tetragonal Na16Sr8SnGe7S32 [I-42m, No. 121] was studied in ML-r2SCAN, where its high-frequency dielectric constant equals 4.28.
trigonal CuScS2 (copper scandium sulfide) [P3m1, No. 156] was studied in ML-HSE06, where its high-frequency dielectric constant equals 7.76.
Within ML-r2SCAN, triclinic CaPm31N31S [P-1, No. 2] is found to have a clamped-ion permittivity ε∞ computed with the r2SCAN functional of 10.1.
rhombohedral CoMnIn2O6 (cobalt manganese indium oxide) [R3, No. 146] was studied in ML-r2SCAN+U and HSE06, where its high-frequency dielectric constant equals 5.77.
Within ML-r2SCAN, tetragonal NbTaO5 (niobium tantalum oxide) [P4/n, No. 85] is found to have a clamped-ion permittivity ε∞ computed with the r2SCAN functional of 4.60.
Cs15KU2Hg7O21 [I4/mmm] was studied in ML-HSE06, where its high-frequency dielectric constant equals 3.10.
fresnoite (Ba2TiSi2O8) was studied in ML-HSE06, where its high-frequency dielectric constant equals 2.99.
monoclinic BaZn3S4 (barium zinc sulfide) [P2, No. 3] was studied in ML-r2SCAN and r2SCAN+rVV10, where its high-frequency dielectric constant equals 5.35.
rhombohedral Bi2Se2S [R3m, No. 160] was studied in ML-r2SCAN and r2SCAN+rVV10, where its high-frequency dielectric constant equals 14.5.
Within ML-r2SCAN, Li3LaSb2 [P-3m1] is found to have a high-frequency dielectric constant of 13.4.
tetragonal Na6Hf6Th2Mg3Si2S26 [I4/mmm, No. 139] was studied in ML-r2SCAN and r2SCAN+rVV10, where its high-frequency dielectric constant equals 5.55.
trigonal Sr2CaFe6O9 (strontium calcium iron oxide) [P3, No. 143] was studied in ML-HSE06, on the structure from r2SCAN+U, where its high-frequency dielectric constant equals 4.33.
Ca2TlTiC2O9F [P1] was studied in ML-r2SCAN, where its high-frequency dielectric constant equals 3.59.
Within ML-r2SCAN, tetragonal TlAlTeBr4 [I-4, No. 82] is found to have a clamped-ion permittivity ε∞ computed with the r2SCAN functional of 4.08.
Within ML-HSE06, monoclinic Na2HgSi3O8 [P2_1, No. 4] is found to have a high-frequency dielectric constant of 2.64.
Within ML-HSE06, Li2CO3 [Imm2] is found to have a high-frequency dielectric constant of 2.27.
orthorhombic Fe2VO7I [Cmmm, No. 65] was studied in ML-HSE06, where its high-frequency dielectric constant equals 4.83.
monoclinic Sr3P14 (strontium phosphide) [P2_1/c, No. 14] was studied in ML-r2SCAN, where its high-frequency dielectric constant equals 6.92.
Within ML-r2SCANh, NaErW2O8 [I-4] is found to have a high-frequency dielectric constant of 3.68.
cubic Ba2InVO6 (barium indium vanadium oxide) [Fm-3m, No. 225] was studied in ML-HSE06, where its high-frequency dielectric constant equals 5.12.
Within ML-r2SCAN, LiBa2AlTe3 [P3m1] is found to have a clamped-ion permittivity ε∞ computed with the r2SCAN functional of 6.32.
monoclinic YCuSe2 (yttrium copper selenide) [P2_1/c, No. 14] was studied in ML-HSE06, where its high-frequency dielectric constant equals 8.3.
Cs2LaAlSe4 [I-42m] was studied in ML-r2SCAN, where its clamped-ion permittivity ε∞ computed with the r2SCAN functional equals 4.59.
monoclinic InGa2Se4 (indium gallium selenide) [Cc, No. 9] was studied in ML-r2SCAN, where its clamped-ion permittivity ε∞ computed with the r2SCAN functional equals 7.41.
MgBe3Si3CN8 [P-1] was studied in ML-r2SCAN, where its high-frequency dielectric constant equals 4.08.
Within ML-r2SCAN, AgAlGeS4 [I-4] is found to have a clamped-ion permittivity ε∞ computed with the r2SCAN functional of 5.40.
Rb2Sn2Te3 [P21/c] was studied in ML-HSE06, where its high-frequency dielectric constant equals 6.90.
monoclinic Ti2NbAl4VO14 [C2, No. 5] was studied in ML-HSE06, where its high-frequency dielectric constant equals 4.28.
RbLiTe [P4/nmm] was studied in ML-HSE06, on the structure from r2SCAN+rVV10, where its optical dielectric constant ε∞ calculated with HSE06 equals 4.12.
orthorhombic Be2(BO3)(NO3) [Pma2, No. 28] was studied in ML-HSE06, where its high-frequency dielectric constant equals 2.46.
monoclinic LiV3O8 (lithium vanadium oxide) [P2_1/m, No. 11] was studied in ML-r2SCAN, where its high-frequency dielectric constant equals 5.06.
Within ML-r2SCAN, monoclinic Mg2SiO4 [C2/m, No. 12] is found to have a clamped-ion permittivity ε∞ computed with the r2SCAN functional of 2.82.